Calculated results with some random noise added

crystal & symmetry & case & theory & remark & result \\
\hline
4H-SiC & P63mc & F on C's site next to interstitial O & approximate HSE06 & - & pair binding energy (positive = bound) for (F$_\text{C}$–O$_\text{i}$)[+] formed from F$_\text{C}$[+] + O$_\text{i}$[0] 5.04 eV \\
zinc-blende gallium arsenide & - & complex of a Be-for-Ga substitution and a Cu-for-Ga substitution & approximate HSE06 & - & pair binding energy (positive = bound) for (Be$_\text{Ga}$–Cu$_\text{Ga}$)[2-] formed from Be$_\text{Ga}$[-] + Cu$_\text{Ga}$[-] -0.23 eV \\
silicon-I & - & complex of Al on a lattice site and Bi on a lattice site & approximate HSE06 & - & pair binding energy (positive = bound) for Fermi energy at the valence band edge 0.72 eV \\
HfZrO4 & Pc & Al on Zr's site next to N on O's site, an ordered alloy & approximate HSE06 & - & pair binding energy (positive = bound) for (Al$_\text{Zr}$–N$_\text{O}$)[3+] formed from Al$_\text{Zr}$[-] + N$_\text{O}$[4+] 2.93 eV \\
wurtzite gallium nitride & P6$_3$mc & complex of a Si-for-Ga substitution and a Si-for-Ga substitution & approximate HSE06 & - & pair binding energy (positive = bound) for neutral defects -0.07 eV \\
monoclinic hafnium oxide & - & complex of a Ba-for-Hf substitution and an Y-for-Hf substitution & approximate HSE06 & - & pair binding energy (positive = bound) for (Ba$_\text{Hf}$–Y$_\text{Hf}$)[3-] formed from Ba$_\text{Hf}$[2-] + Y$_\text{Hf}$[-] -0.52 eV \\
IGZO (InGaZnO$_4$) & P2/m & complex of a F-for-O substitution and a Mg-for-Zn substitution, long-range-ordered alloy & approximate HSE06 & - & pair binding energy (positive = bound) for Fermi energy at mid-gap 0.07 eV \\
monoclinic gallium oxide & - & complex of a Be-for-Ga substitution and a Be-for-Ga substitution & approximate HSE06 & the host may rearrange around Be_Ga–Be_Ga(+1) & pair binding energy (positive = bound) for (Be$_\text{Ga}$–Be$_\text{Ga}$)[+] formed from Be$_\text{Ga}$[0] + Be$_\text{Ga}$[+] 0.66 eV \\
alpha-quartz silica & - & complex of a Ge-for-Si substitution and a Mg-for-Si substitution & approximate HSE06 & the host may rearrange around Mg_Si(0) & pair binding energy (positive = bound) for (Ge$_\text{Si}$–Mg$_\text{Si}$)[0] formed from Ge$_\text{Si}$[0] + Mg$_\text{Si}$[0] 0.32 eV \\
monoclinic ZrO2 & P21/c & Hf on Zr's site next to Mg on Zr's site & approximate HSE06 & - & pair binding energy (positive = bound) for (Hf$_\text{Zr}$–Mg$_\text{Zr}$)[2-] formed from Hf$_\text{Zr}$[0] + Mg$_\text{Zr}$[2-] 0.15 eV \\
BN & F-43m & C on B's site next to interstitial H & approximate HSE06 & - & pair binding energy (positive = bound) for (C$_\text{B}$–H$_\text{i}$)[2-] formed from C$_\text{B}$[-] + H$_\text{i}$[-] 2.54 eV \\
tetragonal germanium dioxide & - & complex of a F-for-O substitution and a F-for-O substitution & approximate HSE06 & - & pair binding energy (positive = bound) for (F$_\text{O}$–F$_\text{O}$)[2+] formed from F$_\text{O}$[+] + F$_\text{O}$[+] 0.04 eV \\
θ-Al2O3 & C2/m & vacancy of Al next to a vacancy of O & approximate HSE06 & - & pair binding energy (positive = bound) for neutral defects 7.5 eV \\
disilicon dinitride oxide (Si$_2$N$_2$O) & Cmc2$_1$ & oxygen–silicon divacancy & approximate HSE06 & the host may rearrange around v_Si(-2); v_Si can rearrange into a lower defect & pair binding energy (positive = bound) for (V$_\text{O}$–V$_\text{Si}$)[2-] formed from V$_\text{O}$[0] + V$_\text{Si}$[2-] 2.52 eV \\
w-aluminum nitride & - & complex of a Mg-for-Al substitution and a vacancy on the Al sublattice & approximate HSE06 & Mg_Al–v_Al can rearrange into a lower defect; v_Al can rearrange into a lower defect & pair binding energy (positive = bound) for neutral defects 0.87 eV \\